Approximate values: calculated results with some random noise added.

The approximate r²SCAN prediction for the pairing energy (energy released on pairing) for (Al$_{\mathrm{Si}}$–C$_{\mathrm{N}}$)$^{0}$ from Al$_{\mathrm{Si}}^{-1}$ + C$_{\mathrm{N}}^{+1}$ of Al on Si's site next to C on N's site in β-Si3N4 (P63/m) is 0.53 eV.
With exchange and correlation described by approximate r²SCAN, the pairing energy (energy released on pairing) for (B$_{\mathrm{C}}$–C$_{\mathrm{i}}$)$^{-1}$ from B$_{\mathrm{C}}^{-1}$ + C$_{\mathrm{i}}^{0}$ for a C interstitial adjacent to a B substitutional in C (Fd$\bar{3}$m, No. 227) is about 0.1 eV.
The pairing energy (energy released on pairing) for (vanadium$_{\mathrm{Si}}$–Va$_{\mathrm{Si}}$)$^{-4}$ from vanadium$_{\mathrm{Si}}^{-1}$ + Va$_{\mathrm{Si}}^{-3}$ for a vacant Si site adjacent to vanadium at the Si position in 4H-SiC (remark: vanadium_Si–v_Si(-4) may not be converged; vanadium_Si–v_Si can rearrange into a lower defect; v_Si can rearrange into a lower defect), according to approximate HSE, is about -0.40 eV.
Within approximate HSE, the pairing energy (energy released on pairing) for p-type limit, E$_{F}$ = E$_{v}$ for a N antisite on the B site adjacent to a B antisite on the N site in h-BN (remark: B_N(+1) may not be converged; N_B(+2) may not be converged) comes to about 4.59 eV.
The value we adopt for the approximate r²SCAN pairing energy (energy released on pairing) for (Ga$_{\mathrm{Zn}}$–H$_{\mathrm{i}}$)$^{+2}$ from Ga$_{\mathrm{Zn}}^{+1}$ + H$_{\mathrm{i}}^{+1}$ of interstitial H adjacent to Ga at the Zn position in wurtzite ZnO is about -0.92 eV.
For Ti at the Mg position adjacent to Li at the Mg position in rock-salt MgO, the approximate HSE pairing energy (energy released on pairing) for n-type limit, E$_{F}$ = E$_{c}$ is about 0.10 eV.
For a system consisting of a F interstitial adjacent to La at the Ca position in fluorite CaF$_{2}$ (remark: the host may rearrange around La_Ca–F_i(-2); the host may rearrange around La_Ca(-1)), the approximate PBE0 pairing energy (energy released on pairing) for (La$_{\mathrm{Ca}}$–F$_{\mathrm{i}}$)$^{-2}$ from La$_{\mathrm{Ca}}^{-1}$ + F$_{\mathrm{i}}^{-1}$ is 0.1 eV.
For reference, the approximate PBE0 pairing energy (energy released on pairing) for (Sr$_{\mathrm{Hf}}$–H$_{\mathrm{i}}$)$^{-3}$ from Sr$_{\mathrm{Hf}}^{-2}$ + H$_{\mathrm{i}}^{-1}$ for interstitial H adjacent to Sr at the Hf position in m-HfO$_{2}$ is -0.14 eV.
Note that the approximate PBE0 pairing energy (energy released on pairing) for (Va$_{\mathrm{O}}$–Va$_{\mathrm{O}}$)$^{+4}$ from Va$_{\mathrm{O}}^{+2}$ + Va$_{\mathrm{O}}^{+2}$ for an oxygen divacancy in bixbyite In$_{2}$O$_{3}$ is about -1.2 eV.
